amorphous Pd45Nb41Zr14 oxide
functional: ML-r2SCAN+rVV10
remark: a learned potential made the glass
formation energy per atom: -2.29 eV atom⁻¹

amorphous (TiO₂)₀.₇₇(BaO)₀.₂₃
functional: ML-r2SCAN+rVV10
remark: a learned potential made the glass
mass density ρ_m: 4.35 g/cm3